compound & symmetry & system & theory & remark & result \\
\hline
SnSe(010) (Cmcm)/Si(110) interface & - & - & ML-r2SCAN+rVV10 with HSE06 band edges & - & E$_{v}$(film) - E$_{v}$(substrate) 0.24 eV \\
I4/mcm Hf2Si(001) on Pna21 BiInO3(110), fit 2 & - & - & ML-r2SCAN+rVV10 with HSE06 band edges & this method failed a lab check & electron barrier height 1.61 eV \\
Cd1 Cu4 Sc4 & C2/c & - & ML-DFT (r2SCAN) & - & plasma frequency 2.81 eV \\
Cu1 Ta3(1 0 0) surface & Pm$\bar{3}$n & - & ML-DFT (r2SCAN) & - & surface energy γ 2.58 J m⁻² \\
Cu3 In1 Y4(11$\bar{2}$0) surface & R$\bar{3}$m & - & ML-DFT (r2SCAN) & - & E$_{vac}$ − E$_{F}$ 3.45 eV \\
LiMn3Ge2Te6 & C2/m & - & ML-DFT (r2SCAN) & - & shear modulus of elasticity 24.7 GPa \\
CaCO$_{3}$(10$\bar{1}$4) with a Bi(0001) overlayer & - & - & ML-r2SCAN+rVV10 with HSE06 band edges & - & electron barrier height 3.75 eV \\
Nd3CeO6 & P63mc & - & ML-r2SCAN+U & 4f levels left out & estimated E$_{g}$ 1.09 eV \\
amorphous Ta$_{0.52}$Ti$_{0.21}$Ge$_{0.21}$Hf$_{0.06}$O$_{2.26}$ & - & - & ML-r2SCAN with HSE06's shift & a learned potential made the glass; this method failed a lab check & estimated Tauc gap 4.50 eV \\
Cd1 K2 O6 Pd2 & C2/m & - & ML-DFT (r2SCAN) & - & conduction-band effective mass 2.08 m0 \\
amorphous ZrO$_{2}$/PdTi interface, interfacial oxygen 2 nm⁻² & - & - & ML-DFT (r2SCAN) & a learned potential made the glass; this method failed a lab check & EWF 3.82 eV \\
MgTe/MgSe0.3125Te0.6875 on MgTe(110) & - & - & ML-HSE06+SOC & this method failed a lab check & E$_{v}$(first layer) - E$_{v}$(second layer) 0.04 eV \\
Cs2CaNiH6 & Pm & - & ML-DFT (r2SCAN) & - & hole effective mass 2.94 m0 \\
amorphous Sb-As (10 at.% As, balance Sb) & - & - & ML-r2SCAN+D3 & a learned potential made the glass & formation energy per atom (ΔE$_{f}$) -0.03 eV per atom \\
AlGaAs$_{2}$(100) [zincblende (110)]/Si(110) interface & - & - & ML-r2SCAN+rVV10 with HSE06 band edges & - & E$_{v}$(film) - E$_{v}$(substrate) -0.26 eV \\
As3 Ga5 P3 & C2/c & - & ML-DFT (r2SCAN) & - & shear modulus of elasticity 40.9 GPa \\
Ga1 Li1 S4 Ti2 & P1 & - & ML-rev-vdW-DF2 & - & ΔH$_{f}$ -1.27 eV per atom \\
Sc2MgIr5B2 & P4/mbm & - & ML-DFT (r2SCAN) & - & bulk modulus K 226 GPa \\
amorphous Zr$_{0.7}$Y$_{0.3}$O$_{1.13}$N$_{0.48}$/GaN insulator-semiconductor interface & - & - & ML-r2SCAN with hybrid band edges & a learned potential made the glass; this method failed a lab check & CBO (insulator minus the semiconductor) 0.83 eV \\
Sb(0001) on CaMoO4(112) (scheelite structure) & - & - & ML-r2SCAN+rVV10 with HSE06 band edges & - & electron barrier height 0.79 eV \\
As1 Ca3 Na3 Sb2 & P$\bar{6}$2m & - & ML-hybrid DFT (HSE06) & - & estimated E$_{g}$ 1.58 eV \\
Ni2 O5 Sc2(1 1 0) surface & Pna2$_{1}$ & - & ML-r2SCAN+U & - & ionization potential (IP) 5.02 eV \\
cubic CdS(110)/Sb$_{2}$Te$_{3}$(0001) interface & - & - & ML-r2SCAN+rVV10 with HSE06 band edges & - & E$_{v}$(film) - E$_{v}$(substrate) -1.36 eV \\
InGaAs (In fraction 0.125)/In$_{0.5625}$Al$_{0.4375}$As$_{0.5625}$P$_{0.4375}$ on a (001) InP substrate & - & - & ML-HSE06+SOC & this method failed a lab check & E$_{c}$(second layer) - E$_{c}$(first layer) 0.50 eV \\
HgMgSe (Hg fraction 0.6875)/In$_{0.375}$Al$_{0.625}$As$_{0.625}$Sb$_{0.375}$ on a (001) AlP substrate & - & - & ML-HSE06+SOC & this method failed a lab check & E$_{v}$(first layer) - E$_{v}$(second layer) -0.80 eV \\
As2 B2 Ba1 O10 Ra1 & P$\bar{1}$ & Be atom occupying a B lattice site & ML-r2SCAN with HSE06 band edges & further charges may be stable & trap level E$_{t}$ − E$_{v}$ (-1/0) 1.67 eV \\
Cd1 Ge2 Li3 O7 Ta1 & R3 & - & ML-DFT (r2SCAN) & - & bulk modulus K 60 GPa \\
Ag1 Sn1 Y1 & P6$_{3}$mc & neutral Ag monovacancy, Ag-rich & ML-DFT (r2SCAN) & - & formation energy 0.87 eV \\
amorphous Zr$_{0.51}$Si$_{0.27}$Al$_{0.22}$O$_{1.89}$ & - & - & ML-r2SCAN with HSE06's shift & a learned potential made the glass; this method failed a lab check & estimated Tauc gap 5.43 eV \\
defect chalcopyrite ZnIn$_{2}$Te$_{4}$ & - & Mg atom occupying a Zn lattice site & ML-hybrid DFT (HSE06) & further charges may be stable & trap level E$_{t}$ − E$_{v}$ (-1/0) 1.97 eV \\
ScZn contact to SiGe(110) & - & - & ML-r2SCAN with HSE06 band edges & this method failed a lab check & electron barrier height 0.46 eV \\
Er2 S3 & Fddd & - & ML-r2SCAN+rVV10 & - & Tr(κ$_{L}$)/3 of the isotopically pure material at room temperature (BTE, r2SCAN functional) 4.7 W m-1 K-1 \\